Estimates, from a fitted model

ML-estimated longitudinal acoustic velocity [km/s]
cubic CdBe$_3$As$_{2.6}$ (I$\bar{4}$3d, cubic): 5.2
F-43m TiSbRh: 5.2
Im-3 Ba0.92Ni4Sb8.8Sn3.2: 4.2
Fe0.92Co0.08: 5.8
Ag$_{0.52}$Cu$_{0.48}$InTe$_2$: 3.4